README: all listed values are machine-learned estimates of what the stated method would give and should not be cited as calculations or measurements. Some random noise has been added.

The ML-predicted r2SCAN segregation energy (minimum dopant energy over interface sites minus its energy within the semiconductor) for an interface between amorphous Zr0.7La0.3O1.85 and Si(001) containing interstitial vanadium (remark: an idealized interface; a learned potential made the glass) is 0.16 eV.
The interface segregation energy (referenced to the dopant inside the semiconductor, negative if the best interface site attracts it) that ML-predicted r2SCAN assigns to interstitial Pt at the CuAl2 (relaxed from COD 9012196)/Si(001) interface (remark: an idealized interface) is -2.98 eV.
The ML-predicted r2SCAN value of the segregation energy (minimum dopant energy over interface sites minus its energy within the semiconductor) for Se on a host lattice site at the junction of Ru and SiGe(001) (remark: an idealized interface) is -1.7 eV.
Density functional theory with ML-predicted r2SCAN puts the interfacial segregation energy (energy at the preferred interface site, taking the semiconductor interior as zero) for P on a host lattice site at an interface site in the Os/Si(111) stack (remark: an idealized interface) at -0.9 eV.
For the interfacial segregation energy (energy at the preferred interface site, taking the semiconductor interior as zero) of Sn substituting for Si at the Si(001) face beneath a layer of Ni2Ga3 (remark: an idealized interface), ML-predicted r2SCAN yields 0.26 eV.
With ML-predicted r2SCAN, the interfacial dopant segregation energy for substitutional In placed at the Ti3Ir-on-Si(110) interface (remark: an idealized interface) is -1.1 eV.
The ML-predicted r2SCAN value of the interfacial segregation energy for P occupying one Si site at the NbCrN/Si(001) interface (remark: an idealized interface) is about -1.3 eV.
If ML-predicted r2SCAN is used for Al on a host lattice site at the interface between Co and Si(001) (remark: an idealized interface), the resulting segregation energy (best interface site versus semiconductor bulk, negative values favour pile-up) is -1.3 eV.
The ML-predicted r2SCAN segregation energy (negative when the best interface site is more stable than a site inside the semiconductor) for a substitutional S atom at the interface of Ag on Si(110) (remark: an idealized interface) is -2.7 eV.
